Neural-network predictions for real and hypothetical materials:

Task: estimate the ML-r2SCAN result for KYO₂ in R3̄m, rhombohedral.
Answer: phonon free energy at 200 K 36.1 meV per atom

Q: What does ML-r2SCAN+rVV10 give for CuTl₂InSe₄ in R3̄, rhombohedral?
A: The E(VB) − E(VB−1) is 0.229 eV.